Approximate values from a learned model

Formula, Space group, Case, Functional, Remark, Result
Na4P2Se6, P1, -, ML-HSE06 hybrid DFT, -, electronic permittivity 4.59
crystalline TaTi on alumina, -, -, ML-r2SCAN meta-GGA, a learned potential made the glass; this method failed a lab check, effective work function 3.81 eV
Cs2LiAlCl6, P-3m1, -, ML-r2SCAN+rVV10, -, shear modulus 9.8 GPa
CuZn2AlS4, I-42m, lithium at the zinc position, ML-HSE06 hybrid DFT, further charges may be stable, transition level above valence band (0/-1) 0.32 eV
MnGe2, I4/mcm, "Ge migration by the interstitial mechanism, path: the easiest", ML-r2SCAN on a learned potential's paths, -, migration barrier 0.17 eV
Th3Pd2Ga4, C2/m, (40-1) facet, ML-r2SCAN meta-GGA, -, surface energy 1.32 J/m²
Mg2Si2NiPt7N20, Pna21, -, "ML-HSE06 with spin-orbit coupling where it matters, averaged at 300 K, over all directions", -, mean hole mass in HSE06 0.96 mₑ
Sc5Ni3, P63/mcm, "paired Sc-on-Ni and Ni-on-Sc antisites, charge: 0", ML-r2SCAN meta-GGA, -, energy to exchange two nearby atoms 1.72 eV
Ta3ZnC, Pm-3m, (110) surface, ML-r2SCAN meta-GGA, -, work function 3.73 eV
6H silicon carbide (0001)B/lanthanum phosphide (100) [Fm-3m] interface, -, -, ML-r2SCAN+rVV10, this method failed a lab check, work of separation 2.47 J/m²
MgRuAl2, Cmcm, -, ML-r2SCAN meta-GGA, -, bulk modulus 105 GPa
Zn(NO3)2 (zinc nitrate), Pa-3, -, ML-r2SCAN meta-GGA, -, static dielectric constant 5.96